To the reader: each result here is what a machine-learned model estimates the named functional would give, not a calculation or measurement. Some random noise has been added.

[surrogate HSE06] The full dissociation energy (cost of separating the cluster into a vacancy and individual dopants, all neutral) for the vacancy-dopant cluster SeB2V in Si (Fd-3m) is 3.9 eV.
With surrogate r2SCAN, the relaxed adhesion energy (work per area to split the interface, minimized over which surface keeps the impurity) for the interface between Sc(0001) and B-ended aluminium diboride-type ZrB2(0001) containing 0.43 ML of O (remark: not checked against measurements) is about 6.4 J/m².
Evaluating the neutral-pair binding energy (positive when the pair is more stable than its separate neutral parts) for Nb occupying one Al site and a single Li interstitial in adjacent positions in the AlN (P63mc) lattice with surrogate HSE06 gives 0.63 eV.
At the surrogate r2SCAN level, the interfacial work of separation (both surfaces relaxed, impurity retained by the one that binds it more strongly) for Mo(110)/LaScO3(010) (orthorhombic perovskite structure) with O at a dose of 3.1e14 cm^-2 between film and substrate (remark: not checked against measurements) is about 1.3 J/m².
The surrogate r2SCAN prediction for the interfacial segregation energy of Pd at an interstitial site sitting between the NiAs film and the Ge(001) surface (remark: an idealized interface) is about -1.6 eV.
The surrogate r2SCAN value of the interfacial work of separation (both surfaces relaxed, impurity retained by the one that binds it more strongly) for B-ended ZrB2(0001) (aluminium diboride structure) covered first with 1.2e15 atoms/cm² of O and then with Na(110) (remark: not checked against measurements) is 1.8 J/m².
Entry for YS (relaxed from COD 1539528) on Si(111) with a single H interstitial at the interface (remark: an idealized interface): surrogate r2SCAN segregation energy (energy change on moving the dopant from inside the semiconductor to its most stable interface site) = -0.8 eV.
Evaluating the neutral complex binding energy for the 1NN complex of an interstitial H atom with substitutional N on the Ge site in germanium with surrogate HSE06 gives 2.0 eV.
What does surrogate r2SCAN give for the work of separation (relaxed, with the impurity staying on whichever surface gives the lower energy) of an overlayer of W(110) on monazite-type LaPO4(010) with an amount of Cl equivalent to 0.50 ML at the buried interface (remark: not checked against measurements)? about 0.0 J/m2.
We consider an interface between Pt3Ga and Si(001) containing the Cu_i defect (remark: an idealized interface), for which the surrogate r2SCAN interfacial dopant segregation energy is -1.9 eV.
